cubic NpP2O7, (221) face, from the bulk band edges / ML-r2SCAN meta-GGA / VBM depth below vacuum 7.73 eV